# Properties predicted by machine learning for materials that may not exist (not first-principles results)

With ML-r²SCAN+U+rVV10, we obtain for K2VI2Cl4 (space group I4/mmm) a hole mass of 1.47 m_e.
Calculations on Co$_5$ZnIn$_4$ (space group #123) with ML-DFT (r2SCAN) yield a plasma frequency of 2.88 eV.